Machine-learning estimates, not calculations

monoclinic ZrO2, defect pair of a vanadium interstitial and Nb substituting for Zr by ML-hybrid DFT (HSE06) (remark: shallow levels aren't counted) → transition level above valence band (0/-1) 4.48 eV